# Learned estimates of DFT results for known or invented materials (not simulated directly)

At the ML-r²SCAN+rVV10 level, amorphous Si0.74C0.23N0.03 (ρ = 2.650 g/cm³) (remark: a learned potential made the glass) shows a ΔE_f of 0.2 eV/atom.
According to ML-r²SCAN+rVV10 with HSE06 band edges, cubic Pt(111)/rhombohedral CaMgC2O6(10-14) (remark: this method failed a lab check) has an E_c − E_F at the interface of 3.9 eV.
At the ML-r²SCAN level, ZrPdGa2 (P4/mmm) shows a bulk modulus B of 133 GPa.
At the ML-r²SCAN with HSE06 band edges level, the V(Cu) defect in Cu6S8Se4Sn3Zn3 (No. 8) (remark: further charges may be stable) shows a (0/-1) level relative to the valence band maximum of 0.0 eV.